Estimates, from a fitted model

For each compound: ML-estimated band gap [eV]; ML-estimated room-temperature thermal conductivity [W/(cm K)]; ML-estimated static permittivity; ML-estimated modulus of compression [GPa]; ML-estimated melting point [kelvin]
SrCaZrRuO₆: 1.09 0.025 24 158 2101
Sn(SO3)2: 4.75 0.032 9 17.0 608
monoclinic BaTb₂YN₆ (P2₁/c): 1.69 0.023 21 106 1732
TiTl4Se4: 1.36 0.0030 25 22.0 803
Cu₂TeS₃: 1.32 0.018 12 51 830
Cu₁.₉₂Zn₀.₉₈Ge₀.₁₈Si₀.₈₅SeS₃: 2.56 0.017 9 86 1310
Ga₅Si(PbS₃)₄: 2.43 0.0079 24 36.9 1116
Pt₆C₇H₂: 1.49 0.15 10 106 1027